Machine-learning estimates for possibly hypothetical materials.

Ba1 Ni1 O2 (01$\bar{1}$2) in R$\bar{3}$m, No. 166 | ML-r2SCAN+U | γ$_{surf}$: 0.41 J m⁻²
ZrCo2Ag5 in I4/mmm, (116) surface | ML-r²SCAN | γ$_{surf}$: 1.27 J m⁻²
Pb$_2$Ca$_3$N$_3$ in I4/mmm, no. 139, (110) slab | ML-r²SCAN | γ$_{surf}$: 0.44 J m⁻²
Ce<sub>4</sub>PdO<sub>9</sub> (cerium palladium oxide) in Fmmm, (100) surface plane | ML-r²SCAN | γ$_{surf}$: 1.05 J m⁻²
V$_2$Ca$_3$BaSi$_3$O$_{15}$ in P$\bar{1}$, no. 2, (01$\bar{1}$) slab | ML-r²SCAN | γ$_{surf}$: 0.66 J m⁻²
Nd2CoTe4S in Immm, (103) surface | ML-r2SCAN+rVV10 | γ$_{surf}$: 0.56 J m⁻²
Sc$_3$Y$_2$Te$_6$S$_4$ in P4/nmm, no. 129, (111) slab | ML-r2SCAN+rVV10 | γ$_{surf}$: 0.49 J m⁻²
Ga$_6$Ba$_7$C$_{36}$ in P4$_2$/m, no. 84, (121) slab | ML-r2SCAN+rVV10 | γ$_{surf}$: 0.80 J m⁻²
manganese aluminum (MnAl) in P$\bar{6}$m2, no. 187, (20$\bar{2}$1) slab | ML-r²SCAN | γ$_{surf}$: 1.65 J m⁻²
Ta$_2$Cu$_3$O$_8$ in P$\bar{1}$, no. 2, (011) slab | ML-r2SCAN+U | γ$_{surf}$: 0.91 J m⁻²
Ba$_7$Cu$_{11}$Sc$_2$ in Pmmm, no. 47, (501) slab | ML-r²SCAN | γ$_{surf}$: 0.53 J m⁻²
Cu$_3$Zr in Pm$\bar{3}$m, no. 221, (311) slab | ML-r²SCAN | γ$_{surf}$: 1.65 J m⁻²
SiPN3 in Cc, (310) surface | ML-r2SCAN+rVV10 | γ$_{surf}$: 2.30 J m⁻²
SnPb$_3$O$_8$ in Pca2$_1$, no. 29, (201) slab | ML-r²SCAN | γ$_{surf}$: 1.00 J m⁻²
rubidium thulium double tungstate (RbTmW$_2$O$_8$) in P2/c, no. 13, (10$\bar{1}$) slab | ML-r²SCAN | γ$_{surf}$: 0.52 J m⁻²
Y7ZrMo4P16 in P-1, (001) surface | ML-r²SCAN | γ$_{surf}$: 1.06 J m⁻²
SnGeSbTeBr in P3m1, (0001) surface | ML-r²SCAN | γ$_{surf}$: 0.06 J m⁻²
K$_{16}$B$_8$O$_{21}$ in P1, no. 1, (010) slab | ML-r²SCAN | γ$_{surf}$: 0.43 J m⁻²
Rh$_2$MgY$_2$ in C2/c, no. 15, (20$\bar{1}$) slab | ML-r²SCAN | γ$_{surf}$: 1.22 J m⁻²
Ca10Sc3InS16 in Immm, (001) surface | ML-r²SCAN | γ$_{surf}$: 0.52 J m⁻²
PdNi$_2$Zr$_2$ in P4/mbm, no. 127, (100) slab | ML-r²SCAN | γ$_{surf}$: 2.08 J m⁻²
Sm2Ir2Cu in Immm, (011) surface | ML-r²SCAN | γ$_{surf}$: 1.43 J m⁻²
Sr$_2$ReO$_8$H$_8$ in P2$_1$/c, no. 14, (010) slab | ML-r²SCAN | γ$_{surf}$: 0.46 J m⁻²
trititanium tetranitride (Ti$_3$N$_4$) in P31c, no. 159, (10$\bar{1}$0) slab | ML-r²SCAN | γ$_{surf}$: 1.65 J m⁻²